At the ML-HSE06 level, Rb2PdBrCl3 (Cm) shows an estimated band gap Eg of 3.0 eV. According to ML-r2SCAN, Pd as a dilute alloying solute in cubic Zr (No. 229) has a solution energy referenced to the solute's elemental chemical potential of -0.9 eV.